Q: What does ML-r2SCAN+rVV10 give for KScBr4 [C2/c]?
A: The effective mass of holes is 2.6 m_e.

Task: estimate the ML-r²SCAN result for SrCu2Se2 [Pnma].
Answer: predicted band-gap energy 0.9 eV